compound; symmetry; case; functional; remark; result
Mn4 N12 O1 P6; I-43m; Mn–N antisite pair, charge: 0; ML-r2SCAN; -; formation energy of a close antisite pair 8.1 eV
Ba1 In2 S6 Sn1; C2/c; -; ML-r²SCAN+rVV10; -; electron band mass 0.3 m0
a-(B2O3)0.527(HfO2)0.473; -; -; ML-r²SCAN+rVV10; a learned potential made the glass; formation energy E_f -2.9 eV/atom
CsVO2; P212121; -; ML-HSE06 with spin-orbit coupling where it matters, over all directions; -; electron band mass 5 m0
a-Si0.59Al0.41O1.218N0.385; -; -; ML-r2SCAN; a learned potential made the glass; energy of formation -2.5 eV/atom
Al20 Gd11 Lu1 O48; F222; -; ML-r²SCAN+U and HSE06; -; optical dielectric constant 3.5
Ti3Ni gate on a-Al2O3; -; -; ML-r2SCAN; a learned potential made the glass; work per unit area to separate the interface without relaxation 3.6 J m⁻²
Li2 Rb2 S1 Se1; P-6m2; -; ML-HSE06; -; formation energy per atom -1.3 eV/atom
Ta5Au6C4; P-3m1; -; ML-r2SCAN; -; incompressibility 207 GPa
Co2 O8 Zn3; C2/c; -; ML-r2SCAN; -; electron band mass 5 m0
Fe1 O7 P2 Rb1; Cm; neutral missing O atom (VO), O-rich; ML-r²SCAN+U; -; formation energy E_f 3.9 eV
(01-13) Au3 Rb1 Se2 surface; P-3m1; -; ML-r²SCAN+rVV10; -; surface energy per unit area 0.4 J m⁻²